formula; functional; remark; φBn [eV]
monolayer platinum diselenide in contact with gold (110); ML-r2SCAN+rVV10 with HSE06 band edges; this method failed a lab check; 0.79
monolayer gallium(II) sulfide in contact with rhodium (111); ML-r2SCAN+rVV10 with HSE06 band edges; this method failed a lab check; 1.00
monolayer phosphorene in contact with indium (001); ML-r2SCAN+rVV10 with HSE06 band edges; this method failed a lab check; 0.35
monolayer Sb2Te3 on Sb(0001); ML-r2SCAN+rVV10 with HSE06 band edges; this method failed a lab check; -0.22